Every entry in this file is a machine-learned estimate of what the listed functional would return, not a calculated or measured result. Some random noise has been added.

The ML-hybrid DFT (HSE06) functional places the pairing energy (neutral pair from neutral constituents, positive = bound) for Sr on Ge's site next to interstitial Cu in diamond-cubic Ge (Fd-3m) at 1.9 eV.
Applied to the Nb_Ge–Se_Ge complex in diamond-cubic germanium, ML-hybrid DFT (HSE06) gives the binding energy (positive if they attract) (between neutral defects) as 1.62 eV.
The ML-hybrid DFT (HSE06) value of the interstitial trapping energy (energy before capture minus energy after, neutral charge states throughout) for one Au atom in an interstitial position attached to the vacancy-dopant cluster In4V in α-Ge is about 2.55 eV.
If ML-hybrid DFT (HSE06) is used for the vacancy-dopant cluster SnAlV in Si (remark: all defects neutral), the resulting total cluster binding energy is 1.95 eV.
The pair binding energy for neutral defects (positive = bound) for Re on Ge's site next to interstitial Nb in zinc-blende SiGe (F-43m, an ordered alloy), according to ML-hybrid DFT (HSE06), is about 1.9 eV.
With the ML-hybrid DFT (HSE06) functional, the full dissociation energy (cost of separating the cluster into a vacancy and individual dopants, all neutral) for a complex of one vacancy and three Ge and one Bi on adjoining lattice sites in elemental silicon (Si) works out to about 3.48 eV.
